Task: estimate the ML-DFT-HSE06 result for Tl2RuBr2F4 (space group P-1).
Answer: estimated band gap 1.77 eV

Q: What does ML-DFT-r2SCAN give for an Ir3SiTe5(0001) slab (space group P31m, No. 157)?
A: The adsorption energy of O by r2SCAN is 0.75 eV.

Task: estimate the ML-DFT-r2SCAN result for Ga2SnGeO5 (space group Pna2_1, No. 33).
Answer: bulk modulus 53 GPa

Task: estimate the ML-r2SCAN with HSE06 band edges result for substitutional Mg on the Cu site in Cu2ZnSnSe4 (space group I-4, No. 82) (at the allowed chemical potentials that minimize its formation energy) (remark: further charges may be stable).
Answer: formation energy with Fermi level in mid gap 0.34 eV

Task: estimate the ML-r2SCAN+rVV10 result for Pb(111) on N-ended Ti3AlN(001) (antiperovskite structure) (remark: this method failed a lab check).
Answer: work of separation 1.27 J/m²

Q: What does ML-DFT-r2SCAN give for FePt5Y2 (space group P2/c, No. 13)?
A: The bulk modulus is 162 GPa.

Task: estimate the ML-DFT-HSE06 result for substitutional Ce on the Ti site in SrCaTi2RuO7 (space group I4mm, No. 107) (remark: further charges may be stable).
Answer: transition level above valence band (+1/0) 0.27 eV

Q: What does ML-RPBE give for a ZrSiBi(001) slab (space group P4/nmm, No. 129)?
A: The adsorption energy of N by RPBE is 0.55 eV.

Q: What does ML-r2SCAN+rVV10 with HSE06 band edges give for Pm-3m LuPd(110) on R-3m RbLuS2(0001) (remark: this method failed a lab check)?
A: The electron barrier is 2.96 eV.

Task: estimate the ML-DFT-r2SCAN result for the La2Sb/BAs(001) interface.
Answer: interface energy -0.81 J/m²

Q: What does ML-r2SCAN+rVV10 give for a Tl3IBr2(0001) slab (space group P-3m1, No. 164)?
A: The ionization energy is 5.60 eV.

Q: What does ML-r2SCAN+rVV10 give for glassy Zr0.75Ta0.21Y0.04O2.08 (remark: a learned potential made the glass)?
A: The formation energy is -3.54 eV/atom.

Task: estimate the ML-DFT-r2SCAN result for Cu6WSiS8 (space group P6_3mc, No. 186).
Answer: hole mass 1.58 m_e

Task: estimate the ML-DFT-r2SCAN result for an ordered Zr0.5Ti0.5Co3(110) slab (space group Fm-3m, No. 225).
Answer: adsorption energy of F by r2SCAN -2.03 eV

Q: What does ML-r2SCAN+U give for CsCo(SeO4)2 (space group P-1, No. 2)?
A: The formation energy is -1.08 eV per atom.

Task: estimate the ML-r2SCAN+rVV10 result for CsCu2Ag4PO8 (space group Cmc2_1, No. 36).
Answer: bulk modulus 59 GPa

Q: What does ML-DFT-r2SCAN give for Y2Hf2MoWO14 (space group C2/m)?
A: The static dielectric constant is 17.4.

Task: estimate the ML-r2SCAN+rVV10 result for Ba6Sr9Sn4Ge6P10 (space group P3m1, No. 156).
Answer: estimated band gap 0.23 eV

Task: estimate the ML-r2SCAN+rVV10 result for a film of cubic BaMoO3(110) on tetragonal WSi2(001) (remark: this method failed a lab check).
Answer: work of separation 2.10 J/m²

Q: What does ML-r2SCANh give for Sr7(CN2)3F8 (space group C2/m, No. 12) (remark: without LO-TO splitting)?
A: The highest zone-center phonon is 2224 cm⁻¹.

Task: estimate the ML-DFT-r2SCAN result for amorphous SiSrON (21 at.% Si, 19.4 at.% Sr, 56 at.% O and 3.6 at.% N) (remark: a learned potential made the glass).
Answer: estimated gap with tail states 3.73 eV

Task: estimate the ML-DFT-r2SCAN result for K2Cr2S7 (space group C2/c, No. 15).
Answer: hole mass 4.5 m_e

Task: estimate the ML-DFT-r2SCAN result for a β-Gd2B4O9(03-1) slab.
Answer: adsorption energy of H2O by r2SCAN -1.12 eV

Task: estimate the ML-DFT-HSE06 result for Ba2GeSe5 (space group P2_1/c, No. 14).
Answer: estimated band gap 2.21 eV

Q: What does ML-DFT-HSE06 give for Eu3Mg2Ga10Te20 (space group Immm, No. 71)?
A: The estimated band gap is 1.11 eV.

Q: What does ML-r2SCAN with HSE06 band edges give for substitutional Co on the Y site in YCuTeS (space group P2_1/c, No. 14) (remark: further charges may be stable)?
A: The transition level above valence band (+1/0) is 0.01 eV.

Q: What does ML-DFT-r2SCAN give for a Cs4NiP2(20-25) slab (space group R-3m, No. 166)?
A: The ionization energy is 1.62 eV.

Task: estimate the ML-r2SCAN+rVV10 with HSE06 band edges result for a fcc Cu(111) contact to cubic MgSe2(110) (remark: this method failed a lab check).
Answer: electron barrier 1.29 eV

Task: estimate the ML-DFT-r2SCAN result for AgSiAl (space group P4_2/mmc, No. 131).
Answer: plasma frequency 5.30 eV

Task: estimate the ML-DFT-r2SCAN result for a 312 MAX phase Ti3GeC2(10-12) slab.
Answer: work function 3.58 eV

Q: What does ML-r2SCAN+rVV10 give for a film of TiSi2(001) [Cmcm] on trigonal Ge2Sb2Te5(0001) (remark: this method failed a lab check)?
A: The work of separation is 0.63 J/m².

Q: What does ML-DFT-r2SCAN give for a SrIr2(10-13) slab (space group P6_3/mmc, No. 194)?
A: The work function is 2.92 eV.